Machine-learning estimates, not calculations

1. LaPt2(110) (Fd-3m)/LaAsTe(001) (Pnma): ML-predicted r2SCAN+rVV10 (remark: this method failed a lab check: work of separation) work of separation W_sep 1.96 J m-2
2. Ba(110) on BN(0001) (layered boron nitride structure): ML-predicted r2SCAN+rVV10 (remark: this method failed its lab check) work of separation W_sep 0.2 J m-2
3. R-3m MoB2(10-11) on Pm-3m ScAl3(100): ML-predicted r2SCAN+rVV10 work of separation W_sep 3.64 J m-2
4. Ta2C(0001) (P-3m1)/TiO2(100) (P42/mnm): ML-predicted r2SCAN+rVV10 (remark: this method failed a lab check: work of separation) work of separation W_sep 2.47 J m-2
5. Pt(111) (Fm-3m)/Ni2Si(101) (Pnma): ML-predicted r2SCAN+rVV10 work of separation W_sep 4.29 J m-2
6. Au(111) (Fm-3m)/MoB(001) (I41/amd): ML-predicted r2SCAN+rVV10 work of separation W_sep 2.73 J m-2
7. BiGaO3(001) (Pcca)/Sr3BiN(100) (Pm-3m): ML-predicted r2SCAN+rVV10 work of separation W_sep 1.39 J m-2
8. KCuO2(110) (Cmcm)/BaPbO3(110) (Imma): ML-predicted r2SCAN+rVV10 work of separation W_sep 0.64 J m-2